Machine-learning estimates, not calculations

Formula & Theory & Work of separation [J/m²] \\
\hline
K$_{3}$P(10$\bar{1}$0) grown on FeP$_{2}$(010) & ML-r²SCAN+rVV10 & 0.7 \\
Ba$_{2}$HfS$_{4}$(001) grown on SrZnF$_{4}$(001) & ML-r²SCAN+rVV10 & 0.63 \\